SrErCuS3 (Pnma) by ML-HSE06 hybrid DFT (remark: 4f levels left out) => predicted smallest direct gap including spin–orbit coupling (SOC) 2.17 eV